## K0.5Ag0.5NbO3/PbTiO3 on LaAlO3(001)
an ML model of a dielectric-dependent hybrid + SOC results
remark: this method failed a lab check
valence-band offset (K0.5Ag0.5NbO3 minus PbTiO3): -0.60 eV

## β-Al0.75Ga1.25O3–β-Al1.5Ga0.5O3 heterointerface, pseudomorphic on β-Al0.5Ga1.5O3(−201)
an ML model of a dielectric-dependent hybrid + SOC results
remark: this method failed a lab check
valence-band offset (β-Al0.75Ga1.25O3 minus β-Al1.5Ga0.5O3): 0.26 eV

## β-Al0.75Ga1.25O3–β-Al1.5Ga0.5O3 heterointerface, pseudomorphic on β-AlGaO3(010)
an ML model of a dielectric-dependent hybrid + SOC results
remark: this method failed a lab check
valence-band offset (β-Al0.75Ga1.25O3 minus β-Al1.5Ga0.5O3): 0.16 eV

## Ba0.5Pb0.5TiO3/LaSc0.25Lu0.75O3 on Ba0.5Pb0.5TiO3(001)
an ML model of a dielectric-dependent hybrid + SOC results
remark: this method failed a lab check
valence-band offset (Ba0.5Pb0.5TiO3 minus LaSc0.25Lu0.75O3): 0.36 eV

## YAl0.5In0.5O3–PbTiO3 heterointerface, pseudomorphic on SrTiO3(001)
an ML model of a dielectric-dependent hybrid + SOC results
remark: this method failed a lab check
valence-band offset (YAl0.5In0.5O3 minus PbTiO3): -1.39 eV

## La0.5Bi0.5Al0.25Sc0.75O3–Ba0.5Ca0.5ZrO3 heterointerface, pseudomorphic on GdScO3(001)
an ML model of a dielectric-dependent hybrid + SOC results
remark: this method failed a lab check
valence-band offset (La0.5Bi0.5Al0.25Sc0.75O3 minus Ba0.5Ca0.5ZrO3): 1.33 eV

## Sr0.5Pb0.5TiO3/BiAl0.25Sc0.75O3 on KTaO3(001)
an ML model of a dielectric-dependent hybrid + SOC results
remark: this method failed a lab check
valence-band offset (Sr0.5Pb0.5TiO3 minus BiAl0.25Sc0.75O3): 0.12 eV

## BaHf0.25Sn0.75O3–PbZr0.25Ti0.75O3 heterointerface, pseudomorphic on PbZr0.5Hf0.5O3(001)
an ML model of a dielectric-dependent hybrid + SOC results
remark: this method failed a lab check
valence-band offset (BaHf0.25Sn0.75O3 minus PbZr0.25Ti0.75O3): -1.34 eV

## Sr0.5Ca0.5HfO3–SrHf0.75Sn0.25O3 heterointerface, pseudomorphic on KNbO3(001)
an ML model of a dielectric-dependent hybrid + SOC results
remark: this method failed a lab check
valence-band offset (Sr0.5Ca0.5HfO3 minus SrHf0.75Sn0.25O3): 0.12 eV

## β-Al1.25Ga0.75O3–β-Al1.5In0.5O3 heterointerface, pseudomorphic on β-Ga2O3(−201)
an ML model of a dielectric-dependent hybrid + SOC results
remark: this method failed a lab check
valence-band offset (β-Al1.25Ga0.75O3 minus β-Al1.5In0.5O3): -0.23 eV

## SrHfO3–BaZr0.25Sn0.75O3 heterointerface, pseudomorphic on LaScO3(001)
an ML model of a dielectric-dependent hybrid + SOC results
remark: this method failed a lab check
valence-band offset (SrHfO3 minus BaZr0.25Sn0.75O3): 0.09 eV

## KTa0.75Sb0.25O3–BiInO3 heterointerface, pseudomorphic on LaAlO3(001)
an ML model of a dielectric-dependent hybrid + SOC results
remark: this method failed a lab check
valence-band offset (KTa0.75Sb0.25O3 minus BiInO3): -1.42 eV

## Sr0.5Ca0.5TiO3–SrSn0.5Ti0.5O3 heterointerface, pseudomorphic on SrTiO3(001)
an ML model of a dielectric-dependent hybrid + SOC results
remark: this method failed a lab check
valence-band offset (Sr0.5Ca0.5TiO3 minus SrSn0.5Ti0.5O3): 0.60 eV

## PbSn0.75Ti0.25O3–CaHfO3 heterointerface, pseudomorphic on SrSnO3(001)
an ML model of a dielectric-dependent hybrid + SOC results
remark: this method failed a lab check
valence-band offset (PbSn0.75Ti0.25O3 minus CaHfO3): 0.96 eV

## β-Al1.5In0.5O3/β-In0.25Ga1.75O3 on β-Al0.75In0.25GaO3(010)
an ML model of a dielectric-dependent hybrid + SOC results
remark: this method failed a lab check
valence-band offset (β-Al1.5In0.5O3 minus β-In0.25Ga1.75O3): -0.20 eV

## Sr0.5Pb0.5Zr0.75Ti0.25O3–KTa0.75Nb0.25O3 heterointerface, pseudomorphic on SrHf0.75Ti0.25O3(001)
an ML model of a dielectric-dependent hybrid + SOC results
remark: this method failed a lab check
valence-band offset (Sr0.5Pb0.5Zr0.75Ti0.25O3 minus KTa0.75Nb0.25O3): 0.85 eV